| compound | theory | remark | effective work function [eV] |
|---|---|---|---|
| W3Ag on top of a-SiO2 | ML-DFT (r2SCAN) | a learned potential made the glass; this method failed a lab check | 3.97 |